Estimates, from a fitted model

# ML-estimated thermal conductivity [W/mK]; ML-estimated bulk modulus K [gigapascals]
Zr3Hg4S10: 1.0 46.0
Cs2Ga4H4O9: 2.2 46.4
CaCoGe: 18 49.2
DyTl3O3: 1.1 37.9
Cs2NdMo2HO9: 1.2 34.9
Cs4Na8Co4B2O13: 1.2 46.1
Sc5ZnS8: 3.0 85
Si0.32P0.68: 29 112
Cd0.92TeZn0.08: 2.8 41.8
Cu3NbS3.64Se0.36: 3.0 44.4
Re0.8W0.2O3: 29 134
Mg2TaO4: 5.2 154
RbNa2I3: 0.9 13.8
ClLi5O6 (Pna21, orthorhombic): 2.5 50
Ag3NbS3.33Se0.67 (P-43m, cubic): 0.79 27.7
AgSbO2: 1.3 41.8
NiSb3: 21 88
MgS3: 2.9 37.4
Rb2Li2IrO4: 1.7 45.2
Sc2.93Pb0.07Fe5O12: 6.9 177
PrSClO4: 2.0 59
Ho1.98Ca0.02O3 (Ia-3, cubic): 8 149
ordered Cd0.6Zn0.4Te0.2Se0.8: 2.1 54
CsAg3Te2: 0.24 28.0
Mg0.4Hg0.6Te: 0.78 38.3
Ag12As4S13: 0.33 28.6
Na0.0475K0.9025Ni1.86Se2: 2.5 38.5
K3H2F5: 2.2 27.0
AlBrO: 5.6 36.7
Hg0.76Mg0.24O: 3.1 65
Rb3AsSe3: 0.67 14.4
Tl9BiSe6 (I4/mcm, tetragonal): 0.36 27.8